Predictions of a model fitted to DFT for materials that may not exist (not simulated directly).

Calculations on Rb14Mg14InGaBi7As9 in P-1 with ML-HSE06 yield an estimated bandgap energy of 1.12 eV.
Calculations on V2ZnCu3F12 (vanadium zinc copper fluoride) in P4/mmm, #123 with ML-HSE06 yield an estimated bandgap energy of 0.10 eV.
With ML-HSE06, we obtain for B2NiO6Sn in P2/c, #13 an estimated bandgap energy of 5.00 eV.
With ML-DD-r²SCANH with spin-orbit coupling, we obtain for KSbS2 in P63/mmc an estimated bandgap energy of 1.71 eV.
With ML-HSE06, we obtain for W2MoS6 (tungsten molybdenum sulfide) in Cmcm, #63 an estimated bandgap energy of 1.48 eV.
With ML-HSE06, we obtain for La3YSe6 (lanthanum yttrium selenide) in P21/c, #14 an estimated bandgap energy of 2.40 eV.
Calculations on Be6N20Si7Ti3Zn4 in Pc, #7 with ML-HSE06 yield an estimated bandgap energy of 3.61 eV.
With ML-HSE06, we obtain for Ni3TeMo4O12 in I-43m an estimated bandgap energy of 1.63 eV.
Calculations on RaLu2Cl8 (radium lutetium chloride) in C2/m, #12 with ML-HSE06 yield an estimated bandgap energy of 5.80 eV.
With ML-HSE06, we obtain for BBiO32Si7Ti7 in Pmm2, #25 an estimated bandgap energy of 2.87 eV.
Calculations on K2CeAg2S4 (potassium cerium silver sulfide) in C2/m, #12 with ML-HSE06 yield an estimated bandgap energy of 1.48 eV.
Calculations on NaBaLaTe3 in Cmcm with ML-HSE06 yield an estimated bandgap energy of 1.97 eV.
Calculations on Ac2As3Li3Nd4O18 in P-1, #2 with ML-HSE06 (remark: 4f levels left out) yield an estimated bandgap energy of 5.78 eV.
Calculations on BGa3N4 in I-42m, #121 with ML-HSE06 yield an estimated bandgap energy of 3.85 eV.
Calculations on CaSc2Te4 (calcium scandium telluride) in P2/m, #10 with ML-HSE06 yield an estimated bandgap energy of 0.86 eV.
Calculations on CaMg3O12Si4 in C2, #5 with ML-HSE06 yield an estimated bandgap energy of 6.84 eV.
Calculations on Cs7KAl3AuF21 in Cm with ML-HSE06 yield an estimated bandgap energy of 2.40 eV.
With ML-HSE06, we obtain for Ca5ClCs2F13Zn in P-1, #2 an estimated bandgap energy of 7.02 eV.
Calculations on Ca4GaTaO8 in P21/c with ML-HSE06 yield an estimated bandgap energy of 5.57 eV.
Calculations on Rb3NbF8 (rubidium niobium fluoride) in P63mc, #186 with ML-HSE06 yield an estimated bandgap energy of 4.66 eV.
With ML-HSEsol, we obtain for CoMnTe2 (cobalt manganese telluride) in I-42d, #122 an estimated bandgap energy of 1.51 eV.
Calculations on Y2CaVN4 (yttrium calcium vanadium nitride) in C2/m, #12 with ML-HSE06 yield an estimated bandgap energy of 0.90 eV.
Calculations on AgFeO(SeO3) in Pca21 with ML-HSE06 yield an estimated bandgap energy of 2.83 eV.
With ML-evGW0, we obtain for ZnAl2SnN4 (zinc aluminum tin nitride) in Pmn21, #31 an estimated bandgap energy of 3.66 eV.
With ML-HSE06, we obtain for K2Pa2VSe6 (potassium protactinium vanadium selenide) in P21/c, #14 an estimated bandgap energy of 1.18 eV.
With ML-GW (G0W0@r²SCAN), we obtain for B2Se4Sr in P21/c, #14 an estimated bandgap energy of 3.76 eV.
With ML-HSE06, we obtain for In4S3 in P42/m an estimated bandgap energy of 0.93 eV.
With ML-HSE06, we obtain for RbEuAsSe3 in P21/c an estimated bandgap energy of 1.72 eV.
With ML-HSE06, we obtain for LaO6PbSb in P1, #1 an estimated bandgap energy of 2.86 eV.
With ML-HSEsol, we obtain for C12H11N5O in P21, #4 an estimated bandgap energy of 3.90 eV.
With ML-HSE06, we obtain for Ni4Sn2Nb2O13 (nickel tin niobium oxide) in Imm2, #44 an estimated bandgap energy of 3.06 eV.
With ML-HSE06, we obtain for Ba3WV2O9 in Cm an estimated bandgap energy of 1.88 eV.